| Compound | Functional | Remark | Energy of formation [eV atom⁻¹] |
|---|---|---|---|
| melt-quenched amorphous iron-molybdenum-boron (82 at.% Fe, 6 at.% Mo and 12 at.% B) | ML-r2SCAN | a learned potential made the glass | 0.12 |
| amorphous Ga51Sr49 oxide | ML-r2SCAN+rVV10 | a learned potential made the glass | -2.57 |
| glassy Si-B-Ti-Al-O (cation ratio Si:B:Ti:Al = 45:26:24:5) | ML-r2SCAN+rVV10 | a learned potential made the glass | -2.93 |
| amorphous Co37Si17Mg9Te37 | ML-r2SCAN+rVV10 | a learned potential made the glass | -0.15 |
| amorphous Lu48Hf42Si10 oxide | ML-r2SCAN+rVV10 | a learned potential made the glass | -3.67 |
| glassy gallium-tellurium-sulfur (33 at.% Ga, 55 at.% Te and 12 at.% S) | ML-r2SCAN+rVV10 | a learned potential made the glass | -0.28 |
| glassy La-Nb-Hf-O (cation ratio La:Nb:Hf = 68:18:14) | ML-r2SCAN+rVV10 | a learned potential made the glass | -3.60 |
| glassy Si0.095N0.905:H (16 at.% H, density 3.136 g/cm³) | ML-r2SCAN+rVV10 | a learned potential made the glass | 0.11 |